# Surrogate-model predictions for materials that may not exist (not first-principles results)

ML-r²SCAN+U run on BaLaFeO4 (space group I4mm, no. 107), at T = 300 K finished: phonon thermal conductivity parallel to c = 2.89 W/(m K)